ML estimates for materials that may not exist

Task: estimate the ML-r2SCAN+rVV10 result for SrLaBi2 (P1).
Answer: estimated E_gap 0.04 eV

Task: estimate the ML-r2SCAN+rVV10 result for rhombohedral InGaZnO4(11-20) covered by tetragonal Hf3Ge2(110) (remark: this method failed a lab check).
Answer: work of separation 3.33 J/m²

Task: estimate the ML-r2SCAN+rVV10 with HSE06 band edges result for a zircon-type ZrSiO4(110)/orthorhombic Ag2SeO4(011) heterostructure.
Answer: valence band offset (ZrSiO4 relative to Ag2SeO4) -0.97 eV

Task: estimate the ML-HSE06 with spin–orbit coupling result for the Al0.0625Ga0.9375As0.5Sb0.5/GaAs heterojunction on a (001) ZnSe substrate (remark: this method failed a lab check).
Answer: valence band offset (Al0.0625Ga0.9375As0.5Sb0.5 relative to GaAs) 0.62 eV

Task: estimate the ML-RPBE result for the (112) surface plane of HoNiRhAs2 (P4/nmm).
Answer: hydrogen adsorption energy calculated with the RPBE functional -0.36 eV

Q: What does ML-r2SCAN give for Mn as a dilute alloying solute in elemental chromium (Cr) (Im-3m)?
A: The solution energy relative to the elemental solute is 0.26 eV.

Task: estimate the ML-r2SCAN result for Cr as a dilute alloying solute in fcc platinum.
Answer: solution energy relative to the elemental solute -1.54 eV

Task: estimate the ML-r2SCAN result for rhodium containing dissolved carbon at 800 kelvin.
Answer: ΔG_seg at grain boundaries -0.73 eV

Q: What does ML-PBE0 give for Ba3Nb2O8 (C2/m)?
A: The estimated E_gap is 6.65 eV.

Task: estimate the ML-r2SCAN with HSE06 band edges result for Mg on Ga's site in Ga2Sn2O5 (C2/c) (remark: further charges may be stable).
Answer: ε(-1/0) − E_v 0.64 eV

Q: What does ML-r2SCAN+rVV10 give for monolayer GaTe on NbSe2?
A: The unrelaxed interfacial cleavage energy is 0.26 J/m².

Q: What does ML-HSE06 with spin–orbit coupling give for Al0.5Ga0.5As0.625Sb0.375/Al0.75Ga0.25As0.875Sb0.125 on GaAs(001) (remark: this method failed a lab check)?
A: The valence band offset (Al0.5Ga0.5As0.625Sb0.375 relative to Al0.75Ga0.25As0.875Sb0.125) is 0.50 eV.

Q: What does ML-r2SCAN+rVV10 give for single-layer Bi2Se3/Ti2CCl2?
A: The unrelaxed interfacial cleavage energy is 0.24 J/m².

Q: What does ML-r2SCAN give for amorphous Co–Ni–B (37 at.% Co, 36 at.% Ni and 27 at.% B) (remark: a learned potential made the glass; the modulus is about 15% above a fully relaxed glass's)?
A: The Young modulus is 166 GPa.

Task: estimate the ML-r2SCAN with hybrid band edges result for the a-Be0.7Nd0.3O1.15/GaN interface (remark: a learned potential made the glass; this method failed a lab check; 4f levels left out).
Answer: conduction band discontinuity (Be0.7Nd0.3O1.15 minus GaN) 2.08 eV

Q: What does ML-r2SCAN and HSE06 give for Ba12SrMg3Sb8O36 (Cmc21)?
A: The high-frequency dielectric constant ε_∞ is 3.62.

Q: What does an ML model of a dielectric-dependent hybrid with spin–orbit coupling give for BiAl0.5Lu0.5O3/Sr0.5Pb0.5TiO3 on BaHf0.75Ti0.25O3(001) (remark: this method failed a lab check)?
A: The valence band offset (BiAl0.5Lu0.5O3 relative to Sr0.5Pb0.5TiO3) is -0.30 eV.

Task: estimate the ML-r2SCAN result for TbY2MoAsO9 (P21) (at 300 K).
Answer: isotopically pure κ_ph 2.11 W/m·K

Task: estimate the ML-r2SCAN result for Sc7ZrC8 (Fm-3m).
Answer: modulus of rigidity 111 GPa

Task: estimate the ML-HSE06 result for magnesium substituting for aluminum (MgAl) in Bi3Al5O12 (Ia-3d) (remark: further charges may be stable).
Answer: ε(-1/0) − E_v 0.30 eV

Q: What does ML-r2SCAN+rVV10 give for As and N on each other's sites in In4N3As (P-43m) (charge: 0)?
A: The antisite pair formation energy (nearby sites) is 2.21 eV.

Task: estimate the ML-r2SCAN+rVV10 result for the (010) surface of CsTmBeTe3 (Cmcm) (from the bulk band edges) (remark: 4f levels left out).
Answer: VBM depth below vacuum 2.58 eV

Task: estimate the ML-r2SCAN+rVV10 result for orthorhombic Rh2S3(100) covered by CaF2-type NiSi2(110) (remark: this method failed a lab check).
Answer: work of separation 1.61 J/m²

Q: What does ML-r2SCAN give for Na2PbCeS4 (P2/m)?
A: The effective mass (holes) is 1.01 m₀.